Machine-learning estimates, not calculations

[ML-r2SCAN] bixbyite Sc₂O₃ (Ia3̄), interstitial Mn (Mnᵢ) diffusion, q=0: migration barrier = 0.83 eV
[ML-predicted r2SCAN] zinc blende AlAs (F4̄3m), vacancy-mediated Mo diffusion on the Al sublattice, q=-2: migration barrier = 2.15 eV
[estimated r2SCAN] α-quartz GeO₂ (P3₁21), interstitial B (Bᵢ) diffusion, q=+3: migration barrier = 0.91 eV
[surrogate r2SCAN] rock salt MgO (Fm3̄m), vacancy-mediated Se diffusion on the O sublattice, q=-2: migration barrier = 5.15 eV
[ML-predicted r2SCAN] zinc blende ZnTe (F4̄3m), interstitial Pt (Ptᵢ) diffusion, q=+2: migration barrier = 0.84 eV
[ML-estimated HSE06] zinc blende CdTe (F4̄3m), interstitial Ti (Tiᵢ) diffusion, q=+1: migration barrier = 1.04 eV
[ML-r2SCAN] rock salt TaC (Fm3̄m), vacancy-mediated Zn diffusion on the Ta sublattice: migration barrier = 4.36 eV
[ML-predicted r2SCAN] zircon-type HfSiO₄ (I4₁/amd), interstitial Te (Teᵢ) diffusion, q=+2: migration barrier = 1.12 eV
[ML-predicted r2SCAN] wurtzite ZnO (P6₃mc), vacancy-mediated Ti diffusion on the Zn sublattice, q=0: migration barrier = 1.5 eV
[ML-estimated r2SCAN] tetragonal ZrO₂ (P4₂/nmc), interstitial K (Kᵢ) diffusion, q=+1: migration barrier = 1.55 eV
[estimated HSE06] corundum Al₂O₃ (R3̄c), interstitial Ge (Geᵢ) diffusion, q=-2: migration barrier = 2.21 eV
[surrogate HSE06] orthorhombic Si₂N₂O (Cmc2₁), vacancy-mediated C diffusion on the N sublattice, q=+2: migration barrier = 3.91 eV